Throughout this document, values are a machine-learned model's estimates of what the named functional would produce, not calculations or measurements. Some random noise has been added.

Note on beryllium (0001) in contact with molybdenum diboride (10$\bar{1}$4) (rhombohedral molybdenum diboride type) across an interface containing 1.0e15 Mn atoms per square centimetre (remark: not checked against measurements): relaxed work of separation with estimated r2SCAN is about 4.2 J/m^2.
Property: relaxed film-substrate work of separation; system: tin (100) deposited over an amount of C equivalent to 1/2 ML on palladium silicide (11$\bar{2}$1) (Fe2P type) (remark: not checked against measurements); estimated r2SCAN value: 1.52 J/m^2.
Evaluating the film-substrate work of separation (including relaxation, with the impurity remaining on the surface where it is more stable) for the cobalt (0001)/zirconium silicate (100) (zircon type) interface after the addition of an amount of O equivalent to 2/3 ML (remark: this method failed a lab check: a work of adhesion's change between two substrates) with estimated r²SCAN+rVV10 gives about 0.47 J/m^2.
The estimated r²SCAN+rVV10 prediction for the relaxed work of adhesion of strontium (111) in contact with TaN-terminated ditantalum nitride ($\bar{1}$2$\bar{1}$1) (ε-Fe2N type) across an interface containing H at 5.9 atoms per nm² (remark: this method has passed no lab check, and failed one on pairs that react) is 1.6 J/m^2.
The estimated r2SCAN data give the work of separation after relaxation for iridium (001)/yttrium oxide (110) (bixbyite type) with 13.9 Ti atoms per square nanometre between film and substrate (remark: not checked against measurements) as 2.3 J/m^2.
Turning to the rhodium (111)/iridium oxide (110) (rutile type) interface after the addition of C at an areal density of 1.7 nm^-2 (remark: this method has passed no lab check, and failed one on pairs that react), the estimated r²SCAN+rVV10 work of adhesion (energy per area to part the interface into relaxed surfaces, leaving the impurity where the energy is lower) amounts to 2.60 J/m^2.
[estimated r²SCAN+rVV10] The relaxed adhesion energy (work per area to split the interface, minimized over which surface keeps the impurity) for silver (111)/pentatitanium trisilicide (10$\bar{1}$0) (Mn5Si3 type) with 10.6 atoms of H per square nanometre between film and substrate (remark: this method has passed no lab check, and failed one on pairs that react) is 1.5 J/m^2.
Density functional theory with estimated r2SCAN puts the relaxed work of separation for the interface between iridium (111) and yttrium fluoride (111) (β-YF3 type) containing Zr at a dose of 5.0e14 cm^-2 (remark: not checked against measurements) at 1.2 J/m^2.
In the estimated r²SCAN+rVV10 description of a film of chromium (110) on N-terminated tantalum nitride (11$\bar{2}$1) (ε-TaN structure) with Al at 4.3 atoms per nm² at the interface (remark: this method has passed no lab check, and failed one on pairs that react), the work of separation (relaxed, with the impurity staying on whichever surface gives the lower energy) is 2.74 J/m^2.
For the interface between bismuth (0001) and platinum silicide (111) (MnP type) containing Cl at a coverage of 2.29 ML (remark: not checked against measurements), we find the estimated r2SCAN interfacial work of separation to be 1.04 J/m^2.
The relaxed adhesion energy (work per area to split the interface, minimized over which surface keeps the impurity) obtained with estimated r²SCAN+rVV10 for the palladium (001)/zirconia ($\bar{1}$11) (baddeleyite structure) boundary decorated with 7.9 atoms/nm² of Cl (remark: this method failed a lab check: a work of adhesion's change between two substrates) is 0.6 J/m^2.
The value we adopt for the estimated r2SCAN relaxed film-substrate work of separation of a layer of rhodium (111) on a substrate of osmium dioxide (101) (rutile type) with N at 11.3 atoms per nm² sandwiched between them (remark: not checked against measurements) is 0.7 J/m^2.
Density functional theory with estimated r2SCAN puts the relaxed film-substrate work of separation for platinum (111) in contact with zinc oxide (11$\bar{2}$0) (wurtzite type) across an interface containing 9.2e14 O atoms per square centimetre (remark: not checked against measurements) at 0.52 J/m^2.
Our estimated r²SCAN+rVV10 estimate of the relaxed work of separation (impurity left on the energetically preferred surface) for a film of magnesium (0001) on lithium fluoride (110) (rock salt type) with Cl at 1/3 monolayer coverage at the interface (remark: this method failed a lab check: a work of adhesion's change between two substrates) is 0.45 J/m^2.
Within estimated r²SCAN+rVV10, the interfacial work of separation (both surfaces relaxed, impurity retained by the one that binds it more strongly) for the copper (111)/ZrO2-terminated barium zirconate (001) (cubic perovskite type) boundary decorated with a sheet density of 1.1e15 Al atoms per cm² (remark: this method failed a lab check: a work of adhesion's change between two substrates) comes to 1.3 J/m^2.
